Rough figures, taken from calculations and perturbed at random

An oxygen–silicon defect pair (O_i–Si_Hf) in monoclinic hafnia (P2_1/c) was studied in approximate HSE06, where its binding energy Eb (isolated defects minus complex) for neutral pair from neutral constituents equals 0.63 eV.
Within approximate HSE06, a sulfur–bismuth defect pair (S_Si–Bi_Si) in diamond cubic silicon (Fd-3m) is found to have a binding energy Eb (isolated defects minus complex) for Bi_Si (q = +1) + S_Si (q = 0) ⇌ (Bi_Si–S_Si) (q = +1) of 1.07 eV.